Values estimated by a neural network (not calculations)

| Crystal | Space group | Case | Method | Energy to exchange two nearby atoms [eV] |
|---|---|---|---|---|
| BeS | F-43m | Be and S on each other's sites, charge: 0 | ML-r2SCAN | 10.4 |
| trigonal Co₄GaIn₃V₄ | P3m1, No. 156 | interchange of one In atom and one Co atom, charge: 0 | ML-r2SCAN | 1.4 |
| Ba2GaNbO6 | Fm-3m | Ga and Nb on each other's sites, charge: 0 | ML-r2SCAN | 0.9 |
| monoclinic Ga₇LaO₁₂ | C2/c, No. 15 | interchange of one La atom and one Ga atom, charge: 0 | ML-r2SCAN | 3.0 |